# Surrogate-model predictions for known or invented materials (not first-principles results)

## hexagonal Co(10-11)/AlGaAs2(112) [zincblende (110)] interface, fit 2
ML-r²SCAN+rVV10 with HSE06 band edges results
remark: this method failed a lab check
Schottky barrier height for holes: 1.02 eV

## hexagonal Co(0001)/TbPO4(110) interface
ML-r²SCAN+rVV10 with HSE06 band edges results
remark: this method failed a lab check; 4f levels left out
Schottky barrier height for holes: 4.71 eV

## P213 RhSi(100) on Fd-3m C(111)
ML-r²SCAN+rVV10 with HSE06 band edges results
remark: this method failed a lab check
Schottky barrier height for holes: 1.02 eV

## Ti8C5(0001)/Cu3PSe4(010) interface
ML-r²SCAN+rVV10 with HSE06 band edges results
remark: this method failed a lab check
Schottky barrier height for holes: 0.51 eV

## Ni(111)/YCuS2(001) interface
ML-r²SCAN+rVV10 with HSE06 band edges results
remark: this method failed a lab check
Schottky barrier height for holes: 1.84 eV

## MoP(10-10)/BeSiN2(100) interface
ML-r²SCAN+rVV10 with HSE06 band edges results
remark: this method failed a lab check
Schottky barrier height for holes: 3.15 eV

## Ti2GaC(0001)/KrF2(101) interface
ML-r²SCAN+rVV10 with HSE06 band edges results
remark: this method failed a lab check
Schottky barrier height for holes: 3.25 eV

## ZrN(100)/BiPO4(0001) interface
ML-r²SCAN+rVV10 with HSE06 band edges results
remark: this method failed a lab check
Schottky barrier height for holes: 3.55 eV

## Pt2Si(101)/CuGaSe2(110) interface
ML-r²SCAN+rVV10 with HSE06 band edges results
remark: this method failed a lab check
Schottky barrier height for holes: 0.74 eV

## ScNi2(100)/rhombohedral LaAlO3(11-20) interface
ML-r²SCAN+rVV10 with HSE06 band edges results
remark: this method failed a lab check
Schottky barrier height for holes: 4.08 eV

## NiGe(001)/Ca2Nb2O7(110) interface
ML-r²SCAN+rVV10 with HSE06 band edges results
remark: this method failed a lab check
Schottky barrier height for holes: 2.41 eV

## Ti(10-10)/K3As(10-10) interface, fit 2
ML-r²SCAN+rVV10 with HSE06 band edges results
remark: this method failed a lab check
Schottky barrier height for holes: 0.95 eV

## Ag(111)/Ca2Sn(100) interface
ML-r²SCAN+rVV10 with HSE06 band edges results
remark: this method failed a lab check
Schottky barrier height for holes: 0.04 eV

## Al(100)/InSb(111)A interface
ML-r²SCAN+rVV10 with HSE06 band edges results
remark: this method failed a lab check
Schottky barrier height for holes: 0.11 eV

## hexagonal NbN(10-10)/orthorhombic CaSnO3(001) interface
ML-r²SCAN+rVV10 with HSE06 band edges results
remark: this method failed a lab check
Schottky barrier height for holes: 3.58 eV

## P42/mnm TaO2(100) on F-43m ZnTe(110)
ML-r²SCAN+rVV10 with HSE06 band edges results
remark: this method failed a lab check
Schottky barrier height for holes: 0.87 eV

## Fm-3m TiN(100) on Pnma YCuS2(100)
ML-r²SCAN+rVV10 with HSE06 band edges results
remark: this method failed a lab check
Schottky barrier height for holes: 2.28 eV

## CrB(010)/cubic GeTe(100) interface
ML-r²SCAN+rVV10 with HSE06 band edges results
remark: this method failed a lab check
Schottky barrier height for holes: -0.04 eV

## P6/mmm TaB2(10-11) on R-3m Ba2NF(10-14)
ML-r²SCAN+rVV10 with HSE06 band edges results
remark: this method failed a lab check
Schottky barrier height for holes: 1.30 eV

## TiSi2(111) [Fddd]/TiS2(0001) interface
ML-r²SCAN+rVV10 with HSE06 band edges results
remark: this method failed a lab check
Schottky barrier height for holes: 0.35 eV

## NdTe(100)/Ba3SiO5(001) interface
ML-r²SCAN+rVV10 with HSE06 band edges results
remark: this method failed a lab check; 4f levels left out
Schottky barrier height for holes: 2.86 eV

## CrB(010)/GeAsSe(001) interface
ML-r²SCAN+rVV10 with HSE06 band edges results
remark: this method failed a lab check
Schottky barrier height for holes: 1.01 eV

## I41/amd Mo2N(100) on R-3c Al2O3(0001)
ML-r²SCAN+rVV10 with HSE06 band edges results
remark: this method failed a lab check
Schottky barrier height for holes: 4.20 eV

## HfRu(111)/La2SiO5(10-1) interface
ML-r²SCAN+rVV10 with HSE06 band edges results
remark: this method failed a lab check
Schottky barrier height for holes: 4.26 eV

## In(001)/CaPtO3(001) interface
ML-r²SCAN+rVV10 with HSE06 band edges results
remark: this method failed a lab check
Schottky barrier height for holes: 1.78 eV

## Zr(10-11)/Y2SiO5(10-1) interface
ML-r²SCAN+rVV10 with HSE06 band edges results
remark: this method failed a lab check
Schottky barrier height for holes: 5.14 eV

## NdS(100)/BaZrO3(100) interface
ML-r²SCAN+rVV10 with HSE06 band edges results
remark: this method failed a lab check; 4f levels left out
Schottky barrier height for holes: 4.56 eV

## LaMg3(110)/cubic LaAlO3(110) interface
ML-r²SCAN+rVV10 with HSE06 band edges results
remark: this method failed a lab check
Schottky barrier height for holes: 4.36 eV

## Fm-3m GdSb(100) on P63/mmc WSe2(0001)
ML-r²SCAN+rVV10 with HSE06 band edges results
remark: this method failed a lab check; 4f levels left out
Schottky barrier height for holes: 1.01 eV

## Im-3m Na(110) on I4/mmm Ba3In2O6(001)
ML-r²SCAN+rVV10 with HSE06 band edges results
remark: this method failed a lab check
Schottky barrier height for holes: 2.47 eV

## Mo2GaC(0001)/ZnSe(110) interface
ML-r²SCAN+rVV10 with HSE06 band edges results
remark: this method failed a lab check
Schottky barrier height for holes: 2.01 eV

## NbAs(103)/SrPo(100) interface
ML-r²SCAN+rVV10 with HSE06 band edges results
remark: this method failed a lab check
Schottky barrier height for holes: 0.29 eV